{"compound": "Ca₃SeO₆", "space_group": "R-3", "system": "300 K", "method": "ML-r2SCAN", "median mean free path of heat-carrying phonons [nm]": 58}
{"compound": "NiMnMo₂O₆", "space_group": "R3", "system": "300 K", "method": "ML-r²SCAN+U", "median mean free path of heat-carrying phonons [nm]": 58}
{"compound": "SrMg₂(AsO₄)₂", "space_group": "P-1", "system": "300 K", "method": "ML-r2SCAN", "median mean free path of heat-carrying phonons [nm]": 14.5}
{"compound": "Mn2Te3WO16", "space_group": "P212121", "system": "at 300 K", "method": "ML-r²SCAN+U+rVV10", "median mean free path of heat-carrying phonons [nm]": 39}
{"compound": "Ba4O3(OH)2", "space_group": "P-3m1", "system": "at 300 K", "method": "ML-r2SCAN", "median mean free path of heat-carrying phonons [nm]": 6.0}
{"compound": "NaLi₂VS₄", "space_group": "I-42m", "system": "300 K", "method": "ML-r2SCAN", "median mean free path of heat-carrying phonons [nm]": 7.5}
{"compound": "BaCa3(P2O7)2", "space_group": "P21/c", "system": "at 300 K", "method": "ML-r2SCAN", "median mean free path of heat-carrying phonons [nm]": 14.9}
{"compound": "SiTaN₃", "space_group": "P2₁", "system": "300 K", "method": "ML-r2SCAN", "median mean free path of heat-carrying phonons [nm]": 171}
{"compound": "Li₄TiS₄", "space_group": "I-42m", "system": "300 K", "method": "ML-r²SCAN+rVV10", "median mean free path of heat-carrying phonons [nm]": 27.8}
{"compound": "Hf2Se3S3", "space_group": "Pm", "system": "at 300 K", "method": "ML-r²SCAN+rVV10", "median mean free path of heat-carrying phonons [nm]": 65}
{"compound": "KTbSiS₄", "space_group": "P2₁", "system": "300 K", "method": "ML-r²SCAN+rVV10", "median mean free path of heat-carrying phonons [nm]": 17.2}
{"compound": "Ca₃MgSe₄", "space_group": "P-62c", "system": "300 K", "method": "ML-r²SCAN+rVV10", "median mean free path of heat-carrying phonons [nm]": 13.0}